## Cs3MoS3 [C2/m], Cs and Mo on each other's sites, charge: 0
ML-r²SCAN results
energy to exchange two nearby atoms: 3.7 eV

## hexagonal CaNb4O11 [P6_322, hexagonal], (Ca_Nb + Nb_Ca) defect complex, charge: 0
ML-r²SCAN results
energy to exchange two nearby atoms: 2.7 eV

## rhombohedral RbTmO2 [R-3m, rhombohedral], (Tm_Rb + Rb_Tm) defect complex, charge: 0
ML-r²SCAN results
energy to exchange two nearby atoms: 4.8 eV

## hexagonal HoRh6GeSi3 [P-6m2, hexagonal], (Rh_Ho + Ho_Rh) defect complex, charge: 0
ML-r²SCAN results
energy to exchange two nearby atoms: 3.9 eV

## trigonal Fe2Sn [P-3m1, trigonal], (Fe_Sn + Sn_Fe) defect complex, charge: 0
ML-r²SCAN results
energy to exchange two nearby atoms: 1.3 eV

## rhombohedral ordered In0.5Al0.5P [R3m, rhombohedral], (Al_In + In_Al) defect complex, charge: 0
ML-r²SCAN results
energy to exchange two nearby atoms: -0.2 eV

## triclinic BaRhZn2Ge [P1, triclinic], (Ba_Rh + Rh_Ba) defect complex, charge: 0
ML-r²SCAN results
energy to exchange two nearby atoms: 3.7 eV

## Ba₂Co₅Pr₁₂ [R3̄m, #166], Co and Pr on each other's sites, charge: 0
ML-r²SCAN results
energy to exchange two nearby atoms: 2.6 eV